{"compound": "tetragonal Li2Tl2TeS", "space_group": "P4/nmm", "method": "ML-r2SCAN+rVV10", "estimated band gap [eV]": 0.94}
{"compound": "I4/mmm TaNi2(001) on P21/m ZrS3(001)", "method": "ML-r2SCAN+rVV10 with HSE06 band edges", "remark": "this method failed a lab check", "electron barrier [eV]": 0.17}
{"compound": "Nd3Al5O12 garnet", "system": "neutral O vacancy, O-rich conditions", "method": "ML-r2SCAN", "defect formation energy [eV]": 6.88}
{"compound": "Ru3Ti/a-Al2O3 stack, interfacial oxygen 2 nm⁻²", "method": "ML-r2SCAN", "remark": "a learned potential made the glass", "unrelaxed work of separation [J/m²]": 2.42}
{"compound": "trigonal RbCrTeO6", "space_group": "P312", "method": "ML-r2SCAN", "mean electron mass [m_e]": 18.9}
{"compound": "Pnma Mg2SiO4(100)/P42/mnm TiO2(101) stack", "method": "ML-r2SCAN+rVV10 with HSE06 band edges", "valence offset (film less substrate) [eV]": -1.06}
{"compound": "K2CoAs4O12", "space_group": "Cc", "method": "ML-HSE06", "estimated band gap [eV]": 3.79}
{"compound": "NaLaP2S6", "space_group": "P-31c", "method": "ML-r2SCAN", "mean linear thermal expansion at 300 K [ppm/K]": 18.0}
{"compound": "Ba5Ge2O10", "space_group": "C2221", "method": "ML-r2SCAN and HSE06", "electronic permittivity": 3.38}
{"compound": "monoclinic LiBeN", "space_group": "P21/c", "system": "H interstitial, in the growth regime where the defect forms most readily", "method": "ML-r2SCAN with HSE06 band edges", "remark": "further charges may be stable", "formation energy with Fermi level in mid gap [eV]": 1.41}
{"compound": "LaPd3As2", "space_group": "Fm-3m", "method": "ML-r2SCAN", "estimated band gap [eV]": 0.00}
{"compound": "CrCuIr4", "space_group": "I-4m2", "method": "ML-r2SCAN", "estimated band gap [eV]": 0.00}
{"compound": "Rh2Sb/InGaP2(001) stack", "method": "ML-r2SCAN with HSE06 band edges", "remark": "this method failed a lab check", "electron barrier [eV]": 0.91}
{"compound": "YScO3/BaTiO3 heterojunction, coherently strained to (001)-oriented Ba0.5Pb0.5TiO3", "method": "an ML model of a dielectric-dependent hybrid with spin–orbit coupling", "remark": "this method failed a lab check", "hole barrier from the first layer into the second [eV]": -0.26}
{"compound": "YMoSbO7", "space_group": "P-3", "method": "ML-r2SCAN+rVV10", "estimated band gap [eV]": 2.95}
{"compound": "monoclinic ordered RhSn0.5Ge0.5", "space_group": "P21/c", "method": "ML-r2SCAN", "plasma frequency [eV]": 3.74}
{"compound": "(30-2)-oriented monoclinic YCoAgHF6 surface", "space_group": "P21/c", "method": "ML-r2SCAN", "surface energy [J/m2]": 0.49}
{"compound": "(100)-oriented tetragonal SrRh4As2 surface", "space_group": "P42/mnm", "method": "ML-r2SCAN", "work function [eV]": 2.77}
{"compound": "La4MnOS6", "space_group": "P63mc", "method": "ML-r2SCAN", "energy of formation [eV/atom]": -2.45}
{"compound": "orthorhombic Ba2CuF6", "space_group": "Cmce", "system": "300 K", "method": "ML-r2SCAN", "isotopically pure lattice thermal conductivity [W/(m K)]": 1.13}
{"compound": "orthorhombic BaTa2N4", "space_group": "Ama2", "method": "ML-r2SCANh", "estimated band gap [eV]": 2.80}
{"compound": "orthorhombic LaNiCu2Zn", "space_group": "Imm2", "method": "ML-r2SCAN", "shear modulus [GPa]": 22.8}
{"compound": "tetragonal Ta4Ge4As3Se", "space_group": "P4mm", "method": "ML-r2SCAN", "energy of formation [eV/atom]": -0.43}
{"compound": "orthorhombic Sc3WO7", "space_group": "Pmm2", "system": "300 K", "method": "ML-r2SCAN", "isotopically pure lattice thermal conductivity [W/(m K)]": 4.9}